Estimated by a model fitted to DFT

formula, space group, case, method, remark, result
ordered Hf₀.₅Zr₀.₅O₂, Pc, "(La_{Zr}–Liᵢ) defect complex, ordered alloy structure", surrogate hybrid DFT (HSE06), shallow levels aren't counted, transition level above valence band (-2/-3) 5.54 eV
wurtzite ZnO, P63mc, P on O's site next to Sb on Zn's site, estimated hybrid DFT (HSE06), shallow levels aren't counted, transition level above valence band (+3/+2) 0 eV
InP, -, (Ga_{P}–P_{In}) defect complex, ML-estimated hybrid DFT (HSE06), shallow levels aren't counted, transition level above valence band (+2/+1) 0.3 eV
hexagonal BN, -, (P_{N}–Se_{N}) defect complex, ML-hybrid DFT (HSE06), shallow levels aren't counted, transition level above valence band (+1/-1) 4.32 eV